Neural-network predictions for real and hypothetical materials (not simulated directly).

* tetragonal Cu$_{3}$VSbP (P4$_{2}$/mmc): ML-DFT (PBEsol) estimated energy gap 0.00 eV
* Y2VSe4(AsSe4) (I-4m2): ML-r2SCAN meta-GGA m$_{e}$* 0.63 m0
* hexagonal B$_{15}$C$_{24}$As$_{13}$ (P$\bar{6}$): ML-r2SCAN meta-GGA G 88 GPa
* TiIr$_{3}$–Ga$_{2}$AsSb(001) interface: ML-r2SCAN with HSE06 band edges (remark: this method failed a lab check) E$_{c}$ − E$_{F}$ at the interface 0.18 eV
* CaHf(PO4)2 (C2/m), (101) surface: ML-r2SCAN meta-GGA valence band maximum below the vacuum level 7.44 eV
* Zn$_{0.125}$Cd$_{0.875}$S$_{0.875}$Te$_{0.125}$/Zn$_{0.625}$Cd$_{0.375}$Se heterojunction on InP(001): ML-HSE06 + spin-orbit coupling (remark: this method failed a lab check) valence-band offset (first layer minus the second layer) -0.16 eV
* a-BLaO$_{3}$ on top of GaN: ML-r2SCAN with hybrid band edges (remark: a learned potential made the glass; this method failed a lab check) ΔE$_{c}$ (insulator minus the semiconductor) 2.64 eV
* TiAl–AlGaSb$_{2}$(110) interface: ML-r2SCAN meta-GGA interface energy per unit area 0.84 J/m^2
* orthorhombic LiCs$_{2}$TePSe$_{9}$ (F222), Ba incorporated on the Cs sublattice: ML-r2SCAN with HSE06 band edges (remark: further charges may be stable) (0/−1) charge transition level above the VBM 1.57 eV
* tetragonal NbPd$_{3}$(101)/orthorhombic CaSO$_{4}$(010) interface: ML-r2SCAN+rVV10 with HSE06 band edges (remark: this method failed a lab check) E$_{c}$ − E$_{F}$ at the interface 2.90 eV
* trigonal Al$_{6}$Cu$_{3}$Co (P$\bar{3}$m1): ML-r2SCAN meta-GGA estimated energy gap 0.00 eV
* amorphous La51Si49 oxynitride with 50% N: ML-r2SCAN with HSE06's shift (remark: a learned potential made the glass; this method failed a lab check) estimated E$_{g}$ (Tauc) 3.77 eV
* amorphous Si50La40Ba10 oxide: ML-r2SCAN+rVV10 (remark: a learned potential made the glass) Young's modulus (Y) 70 GPa
* Zr5Al3P (P63/mcm): ML-r2SCAN meta-GGA enthalpy of formation -0.69 eV per atom
* BL TaPd$_{2}$Te$_{3}$: ML-r2SCAN+rVV10 (remark: this method failed a lab check) interlayer separation energy 0.367 J/m^2
* amorphous Sb59Te41: ML-r2SCAN+rVV10 (remark: a learned potential made the glass) Young's modulus (Y) 24.6 GPa